{"formula": "cubic holmium monotelluride (100) deposited on rhombohedral trinickel diselenide (101̄1)", "xc": "ML-r2SCAN+rVV10", "remark": "this method failed a lab check", "ideal work of separation [J m-2]": 1.31}
{"formula": "tetragonal titanium aluminide (001) deposited on anti-ThCr2Si2-type La₂BiO₂ (101), coincidence cell 4", "xc": "ML-r2SCAN+rVV10", "remark": "this method failed a lab check", "ideal work of separation [J m-2]": 2.36}
{"formula": "R-3m RbDyS2(10-14) on Pm-3m Ti3InN(110)", "xc": "ML-r2SCAN+rVV10", "remark": "this method failed a lab check", "ideal work of separation [J m-2]": 1.66}
{"formula": "γ-Bi₂MoO₆ (110) deposited on cubic boron phosphide (100), coincidence cell 4", "xc": "ML-r2SCAN+rVV10", "remark": "this method failed a lab check", "ideal work of separation [J m-2]": 1.74}
{"formula": "cubic germanium telluride (100) deposited on delafossite PtCoO₂ (011̄2), coincidence cell 2", "xc": "ML-r2SCAN+rVV10", "remark": "this method failed a lab check", "ideal work of separation [J m-2]": 1.22}
{"formula": "tetragonal BaNb₄O₆ (001) deposited on trigonal tantalum hemicarbide (0001)", "xc": "ML-r2SCAN+rVV10", "remark": "this method failed a lab check", "ideal work of separation [J m-2]": 2.44}
{"formula": "rhombohedral Sr₃P₂O₈ (011̄5) deposited on silicon carbide (110) [F4̄3m]", "xc": "ML-r2SCAN+rVV10", "remark": "this method failed a lab check", "ideal work of separation [J m-2]": 1.61}
{"formula": "TiSi2-type RuAl₂ (001) deposited on tetragonal copper cadmium tin sulfide (001)", "xc": "ML-r2SCAN+rVV10", "remark": "this method failed a lab check", "ideal work of separation [J m-2]": 1.44}
{"formula": "cubic barium sulfide (100) deposited on cubic zinc sulfide (110), coincidence cell 2", "xc": "ML-r2SCAN+rVV10", "remark": "this method failed a lab check", "ideal work of separation [J m-2]": 0.43}
{"formula": "B2 HoRh (111) deposited on cubic strontium oxide (100)", "xc": "ML-r2SCAN+rVV10", "remark": "this method failed a lab check", "ideal work of separation [J m-2]": 1.40}
{"formula": "hexagonal niobium diselenide (0001) deposited on tetragonal BaCu₂O₂ (100)", "xc": "ML-r2SCAN+rVV10", "remark": "this method failed a lab check", "ideal work of separation [J m-2]": 0.83}
{"formula": "tetragonal silver aluminum selenide (110) deposited on hexagonal tungsten diselenide (0001)", "xc": "ML-r2SCAN+rVV10", "remark": "this method failed a lab check", "ideal work of separation [J m-2]": 0.22}
{"formula": "tetragonal rubidium tetrafluoroaluminate (001) deposited on orthorhombic magnesium orthosilicate (100)", "xc": "ML-r2SCAN+rVV10", "remark": "this method failed a lab check", "ideal work of separation [J m-2]": 0.78}
{"formula": "Pm-3m Fe4N(100) on Fm-3m VN(100)", "xc": "ML-r2SCAN+rVV10", "remark": "this method failed a lab check", "ideal work of separation [J m-2]": 3.85}
{"formula": "orthorhombic thorium disulfide (001) deposited on perovskite gadolinium scandate (100)", "xc": "ML-r2SCAN+rVV10", "remark": "this method failed a lab check", "ideal work of separation [J m-2]": 1.48}
{"formula": "bcc molybdenum (100) deposited on cubic zinc sulfide (111)A", "xc": "ML-r2SCAN+rVV10", "remark": "this method failed a lab check", "ideal work of separation [J m-2]": 2.39}
{"formula": "tetragonal titanium trialuminide (101) deposited on antiperovskite Na₃OCl (100)", "xc": "ML-r2SCAN+rVV10", "remark": "this method failed a lab check", "ideal work of separation [J m-2]": 1.92}
{"formula": "orthorhombic zinc monoantimonide (100) deposited on B1 sodium iodide (110)", "xc": "ML-r2SCAN+rVV10", "remark": "this method failed a lab check", "ideal work of separation [J m-2]": 0.30}
{"formula": "cubic potassium zinc fluoride (110) deposited on cubic strontium telluride (100)", "xc": "ML-r2SCAN+rVV10", "remark": "this method failed a lab check", "ideal work of separation [J m-2]": 0.61}
{"formula": "Pm-3m PdCu3(111) on Fm-3m MgO(100)", "xc": "ML-r2SCAN+rVV10", "remark": "this method failed a lab check", "ideal work of separation [J m-2]": 0.89}
{"formula": "tetragonal zirconium monosulfide (001) deposited on NaTl-type LiGa (100)", "xc": "ML-r2SCAN+rVV10", "remark": "this method failed a lab check", "ideal work of separation [J m-2]": 0.81}
{"formula": "F-43m TbNiSb(110) on P63/mmc WB2(10-12)", "xc": "ML-r2SCAN+rVV10", "remark": "this method failed a lab check", "ideal work of separation [J m-2]": 2.75}
{"formula": "hexagonal PtSb (101̄1) deposited on cubic silicon (111)", "xc": "ML-r2SCAN+rVV10", "remark": "this method failed a lab check", "ideal work of separation [J m-2]": 2.72}
{"formula": "fcc platinum (111) deposited on rhombohedral bismuth (0001)", "xc": "ML-r2SCAN+rVV10", "remark": "this method failed a lab check", "ideal work of separation [J m-2]": 1.92}
{"formula": "tetragonal TiAlN₂ (001) [rock salt (100)] deposited on tetragonal lead titanate (100)", "xc": "ML-r2SCAN+rVV10", "remark": "this method failed a lab check", "ideal work of separation [J m-2]": 3.14}
{"formula": "face-centered cubic silver (111) deposited on hexagonal boron nitride (0001)", "xc": "ML-r2SCAN+rVV10", "remark": "this method failed a lab check", "ideal work of separation [J m-2]": 0.46}
{"formula": "rhombohedral yttrium oxyfluoride (0001) deposited on cubic zinc gallate (111)", "xc": "ML-r2SCAN+rVV10", "remark": "this method failed a lab check", "ideal work of separation [J m-2]": 1.07}
{"formula": "rhombohedral CaPdF₆ (101̄1) deposited on orthorhombic lanthanum scandate (001)", "xc": "ML-r2SCAN+rVV10", "remark": "this method failed a lab check", "ideal work of separation [J m-2]": 1.50}
{"formula": "tetragonal Hf₂Ge (101) deposited on cubic titanium nitride (100)", "xc": "ML-r2SCAN+rVV10", "remark": "this method failed a lab check", "ideal work of separation [J m-2]": 2.29}
{"formula": "cubic Co₂MnSi (110) deposited on cubic AuZn (110)", "xc": "ML-r2SCAN+rVV10", "remark": "this method failed a lab check", "ideal work of separation [J m-2]": 3.22}
{"formula": "cubic nickel monoaluminide (110) deposited on fcc copper (111), coincidence cell 2", "xc": "ML-r2SCAN+rVV10", "remark": "this method failed a lab check", "ideal work of separation [J m-2]": 3.30}
{"formula": "monoclinic yttrium oxyorthogermanate (101̄) deposited on orthorhombic perovskite sodium magnesium fluoride (001)", "xc": "ML-r2SCAN+rVV10", "remark": "this method failed a lab check", "ideal work of separation [J m-2]": 1.27}